## Ca₂PN₃ in #36, (100) face
ML-r²SCAN results
valence band maximum below the vacuum level: 2.44 eV

## Al₄As₃P in #31, (010) face
ML-r2SCAN+rVV10 results
valence band maximum below the vacuum level: 5.68 eV

## Mg₄Te₃S in #31, (010) face
ML-r²SCAN results
valence band maximum below the vacuum level: 6.16 eV

## Tl2TeCl6 in P21/c, (10-2) surface
ML-r2SCAN+rVV10 results
valence band maximum below the vacuum level: 6.86 eV

## Ca2La2O5 in R-3m, (0001) surface
ML-r2SCAN+rVV10 results
valence band maximum below the vacuum level: 5.79 eV

## Zn₈In₃Ga₅O₂₀ in #160, (112̄6) face
ML-r2SCAN+rVV10 results
valence band maximum below the vacuum level: 6.08 eV

## BiAsO₃ in #14, (100) face
ML-r²SCAN results
valence band maximum below the vacuum level: 5.69 eV

## LiGe₂F₅ in #5, (112) face
ML-r2SCAN+rVV10 results
valence band maximum below the vacuum level: 6.80 eV

## Hf₄SnO₁₀ in #2, (1̄11) face
ML-r²SCAN results
valence band maximum below the vacuum level: 7.01 eV

## K₇In₈SbSe₁₈ in #12, (331) face
ML-r2SCAN+rVV10 results
valence band maximum below the vacuum level: 4.90 eV

## CaMgSnO₄ in #14, (302̄) face
ML-r²SCAN results
valence band maximum below the vacuum level: 5.44 eV

## γ-Li₃PS₄, (010) face
ML-r2SCAN+rVV10 results
valence band maximum below the vacuum level: 6.21 eV

## LiSiB in #186, (101̄0) face
ML-r²SCAN results
valence band maximum below the vacuum level: 2.59 eV

## CsSmS₂ in #166, (101̄4) face
ML-r2SCAN+rVV10 results
remark: 4f levels left out
valence band maximum below the vacuum level: 4.56 eV

## Mg₅Se₄Te in #71, (105) face
ML-r²SCAN results
valence band maximum below the vacuum level: 5.06 eV

## LuCuHfSe3 in P21/m, (10-1) surface
ML-r2SCAN+rVV10 results
valence band maximum below the vacuum level: 4.31 eV